Surrogate-model predictions

| formula | case | theory | remark | result |
|---|---|---|---|---|
| baddeleyite-type HfO2 | Fe_i interstitial beside a Co interstitial | ML-estimated HSE06 | shallow levels aren't counted | +4/+3 ionization level above the VBM 1.89 eV |
| α-quartz SiO2 | B_Si-Fe_i pair | ML-HSE06 | shallow levels aren't counted | (0/-1) level measured from the valence band maximum 5.86 eV |
| 4H-SiC | F on C's site next to Pd on Si's site | ML-HSE06 | shallow levels aren't counted | E_C − ε(+1/0) 1.48 eV |
| α-Al2O3 | Fe on Al's site next to interstitial O | surrogate HSE06 | shallow levels aren't counted | distance of the +1/0 level below the conduction band 6.73 eV |
| monoclinic ZrO2 | Se substituting for O paired with La at a site normally held by Zr at nearest-neighbour distance | estimated HSE06 | - | fixed-charge binding energy (q = -2) 0.31 eV |